Estimated by a model fitted to DFT

ML-HSE06 run on monoclinic hafnium dioxide (P21/c, #14), Br_{O}–C_{O} center finished: binding energy E_b ((Br_{O}-C_{O})^3+ formed from Br_{O}^+ + C_{O}^2+, isolated defects minus complex) = 0.48 eV